Within ML-DFT (r2SCAN), F2RuY2 (space group I4/mmm) is found to have a minimum plasma frequency of 0.6 eV.

Ca6Pd4Pt6Sb4Zn5 (space group Cm) was studied in ML-DFT (r2SCAN), where its minimum plasma frequency equals 2.1 eV.

Within ML-DFT (r2SCAN), Co4Ga3Ge (space group Pmmm) is found to have a minimum plasma frequency of 4.0 eV.

CaNi3Sb4Sr2 (space group P-4m2) was studied in ML-r2SCAN+rVV10, where its minimum plasma frequency equals 1.7 eV.

Within ML-DFT (r2SCAN), AmHf5N4 (space group Imm2) is found to have a minimum plasma frequency of 1.6 eV.

Within ML-DFT (r2SCAN), Ca2Ga2Pd3 (space group Pmm2) is found to have a minimum plasma frequency of 3.2 eV.

Within ML-DFT (r2SCAN), GeMn2Rh2SiV2 (space group P-4m2) is found to have a minimum plasma frequency of 2.5 eV.

Within ML-DFT (r2SCAN), Cu3Te6Zn2 (space group P2_1/m) is found to have a minimum plasma frequency of 1.5 eV.

Within ML-DFT (r2SCAN), Pt7Rb4SbSi8 (space group Cmcm) is found to have a minimum plasma frequency of 0.7 eV.

CaHf3Ni12 (space group P4/mmm) was studied in ML-DFT (r2SCAN), where its minimum plasma frequency equals 2.3 eV.

Within ML-DFT (r2SCAN), Cu8PdSc3 (space group P3m1) is found to have a minimum plasma frequency of 2.8 eV.

Within ML-DFT (r2SCAN), Sn3Te3Th10 (space group P-62m) is found to have a minimum plasma frequency of 2.1 eV.